Surrogate-model predictions

{"compound": "P63/mmc Zr2InN(0001) on P4/nmm NdSF(001)", "method": "ML-predicted r2SCAN+rVV10", "remark": "this method failed a lab check: work of separation", "work of separation [J/m^2]": 2.51}
{"compound": "NbC(001) covered by Be(0001)", "method": "ML-predicted r2SCAN+rVV10", "remark": "this method has passed no lab check, and failed one on pairs that react", "work of separation [J/m^2]": 2.14}
{"compound": "YAlO3(100) covered by Sn(100)", "method": "ML-predicted r2SCAN+rVV10", "remark": "this method failed a lab check: a work of adhesion's change between two substrates", "work of separation [J/m^2]": 0.74}
{"compound": "Co2AlSi2(0001)/Mg2Ge(111) junction", "method": "ML-predicted r2SCAN+rVV10", "remark": "this method failed a lab check: work of separation", "work of separation [J/m^2]": 1.36}
{"compound": "RuAl(100)/CuAl(11-2) junction", "method": "ML-predicted r2SCAN+rVV10", "work of separation [J/m^2]": 5.37}
{"compound": "Bi2Ru2O7(110)/Cr2AlC(0001) junction", "method": "ML-predicted r2SCAN+rVV10", "work of separation [J/m^2]": 3.8}
{"compound": "rutile-type TiO2(101) covered by Al(111)", "method": "ML-predicted r2SCAN+rVV10", "remark": "this method failed a lab check: a work of adhesion's change between two substrates", "work of separation [J/m^2]": 1.29}
{"compound": "Ta-terminated Ta2N(0001) covered by AgMg(110)", "method": "ML-predicted r2SCAN+rVV10", "remark": "this method has passed no lab check, and failed one on pairs that react", "work of separation [J/m^2]": 3.06}
{"compound": "Pm-3m TmMg(100) on P63/mcm Hf5Si3(10-10)", "method": "ML-predicted r2SCAN+rVV10", "work of separation [J/m^2]": 3.05}
{"compound": "I4/mcm TiSb2(112) on Pnnm FeSe2(001)", "method": "ML-predicted r2SCAN+rVV10", "remark": "this method failed a lab check: work of separation", "work of separation [J/m^2]": 1.99}
{"compound": "P-43n Ag3PO4(110) on R3m GeTe(11-20)", "method": "ML-predicted r2SCAN+rVV10", "work of separation [J/m^2]": 1.02}
{"compound": "PrH2(111)/MgSiAs2(110) junction", "method": "ML-predicted r2SCAN+rVV10", "remark": "this method failed a lab check: work of separation", "work of separation [J/m^2]": 1.27}
{"compound": "LaCuO3(01-12)/CaPtO3(110) junction", "method": "ML-predicted r2SCAN+rVV10", "remark": "this method failed a lab check: work of separation", "work of separation [J/m^2]": 2.02}
{"compound": "TiSe(10-10)/Nb4N5(001) junction", "method": "ML-predicted r2SCAN+rVV10", "work of separation [J/m^2]": 1.09}
{"compound": "Pb(001) on Ta2C(0001) (anti-CdI2 structure)", "method": "ML-predicted r2SCAN+rVV10", "remark": "this method has passed no lab check, and failed one on pairs that react", "work of separation [J/m^2]": 2.56}
{"compound": "Fm-3m Al(110) on Pm-3m ThTe(110)", "method": "ML-predicted r2SCAN+rVV10", "work of separation [J/m^2]": 1.74}
{"compound": "K2PtS2(001)/hexagonal CdSe(11-20) junction", "method": "ML-predicted r2SCAN+rVV10", "work of separation [J/m^2]": 0.27}
{"compound": "TaP(103)/V(110) junction", "method": "ML-predicted r2SCAN+rVV10", "work of separation [J/m^2]": 4.54}
{"compound": "Y5Si3(10-10)/Ti4O5(100) junction", "method": "ML-predicted r2SCAN+rVV10", "work of separation [J/m^2]": 2.38}
{"compound": "YPO4(110)/Ca2Ge(100) junction", "method": "ML-predicted r2SCAN+rVV10", "work of separation [J/m^2]": 0.68}
{"compound": "PrH2(111)/Fe(100) junction", "method": "ML-predicted r2SCAN+rVV10", "work of separation [J/m^2]": 2.65}
{"compound": "Lu(0001)/CoSn2(101) junction", "method": "ML-predicted r2SCAN+rVV10", "work of separation [J/m^2]": 2.82}
{"compound": "tetragonal PbTiO3(100)/Sr2NBr(0001) junction", "method": "ML-predicted r2SCAN+rVV10", "work of separation [J/m^2]": 0.29}
{"compound": "FeNi(001)/CaMg2Bi2(10-11) junction", "method": "ML-predicted r2SCAN+rVV10", "remark": "this method failed a lab check: work of separation", "work of separation [J/m^2]": 1.12}
{"compound": "P-3m1 PtTe2(0001) on Pm-3m YAg(100)", "method": "ML-predicted r2SCAN+rVV10", "work of separation [J/m^2]": 2.29}
{"compound": "BaWO4(001)/HfSe3(001) junction", "method": "ML-predicted r2SCAN+rVV10", "work of separation [J/m^2]": 0.28}
{"compound": "ZnSnSb2(101)/hexagonal MoTe2(0001) junction", "method": "ML-predicted r2SCAN+rVV10", "work of separation [J/m^2]": 0.23}
{"compound": "LiAlSi(110)/BaMg2Sb2(0001) junction", "method": "ML-predicted r2SCAN+rVV10", "work of separation [J/m^2]": 0.91}
{"compound": "TiB(210) covered by Sn(100)", "method": "ML-predicted r2SCAN+rVV10", "remark": "this method has passed no lab check, and failed one on pairs that react", "work of separation [J/m^2]": 2.4}
{"compound": "TiH2(112)/TaB2(10-11) junction", "method": "ML-predicted r2SCAN+rVV10", "work of separation [J/m^2]": 2.48}
{"compound": "CuAu3(100)/HfN(100) junction", "method": "ML-predicted r2SCAN+rVV10", "work of separation [J/m^2]": 2.52}
{"compound": "LaTe(100)/Co2Si(100) junction", "method": "ML-predicted r2SCAN+rVV10", "work of separation [J/m^2]": 2.61}